Surrogate-model predictions

Calculations on Hf(0001) [P63/mmc] on top of Ag2SO4(011) [Fddd] with ML-predicted r2SCAN+rVV10 (remark: this method failed a lab check: work of separation) yield an interfacial work of separation of 2.86 J/m2.

With ML-predicted r2SCAN+rVV10, we obtain for Zn(10-10) [P63/mmc] on top of LiBr(100) [Fm-3m] (remark: this method failed a lab check: work of separation) an interfacial work of separation of 0.34 J/m2.

Calculations on CsAu(110) [Pm-3m] on top of Ge(100) [Fd-3m] with ML-predicted r2SCAN+rVV10 yield an interfacial work of separation of 1.14 J/m2.

With ML-predicted r2SCAN+rVV10, we obtain for Sr(001)/PtCoO2(01−12) (remark: this method has passed no lab check, and failed one on pairs that react) an interfacial work of separation of 2.22 J/m2.

Calculations on Pnma PtSi(101) on P-6m2 MoC(10-11) with ML-predicted r2SCAN+rVV10 yield an interfacial work of separation of 3.16 J/m2.

With ML-predicted r2SCAN+rVV10, we obtain for BaO(100) [Fm-3m] on top of NdRhO3(001) [Pnma] an interfacial work of separation of 1.15 J/m2.

Calculations on Pt(100) [Fm-3m] on top of CuSe2(001) [Pnnm] with ML-predicted r2SCAN+rVV10 yield an interfacial work of separation of 2.64 J/m2.

With ML-predicted r2SCAN+rVV10, we obtain for Im-3m Fe(110) on Fm-3m K2SiF6(110) (remark: this method failed a lab check: work of separation) an interfacial work of separation of 0.4 J/m2.

With ML-predicted r2SCAN+rVV10, we obtain for ScB2(11-20) [P6/mmm] on top of SmRh(110) [Pm-3m] an interfacial work of separation of 3.06 J/m2.

Calculations on Fm-3m TbAs(100) on P6/mmm LaGa2(10-11) with ML-predicted r2SCAN+rVV10 yield an interfacial work of separation of 1.33 J/m2.

With ML-predicted r2SCAN+rVV10, we obtain for Ti(0001) [P63/mmc] on top of YNi2(110) [Fd-3m] an interfacial work of separation of 4.31 J/m2.

With ML-predicted r2SCAN+rVV10, we obtain for Fm-3m Pd(111) on Pm-3m TmIn3(100) an interfacial work of separation of 3.6 J/m2.

With ML-predicted r2SCAN+rVV10, we obtain for Ti2InN(0001) [P63/mmc] on top of Pt6Si5(001) [P21/m] an interfacial work of separation of 4.78 J/m2.

Calculations on Pt3Te4(0001) [R-3m] on top of MgGeN2(100) [Pna21] with ML-predicted r2SCAN+rVV10 (remark: this method failed a lab check: work of separation) yield an interfacial work of separation of 0.71 J/m2.

With ML-predicted r2SCAN+rVV10, we obtain for K2S3(100) [Cmc21] on top of CsCl(110) [Pm-3m] an interfacial work of separation of 0.31 J/m2.

With ML-predicted r2SCAN+rVV10, we obtain for PdGe(101) [Pnma] on top of BaHI(001) [P4/nmm] (remark: this method failed a lab check: work of separation) an interfacial work of separation of 0.34 J/m2.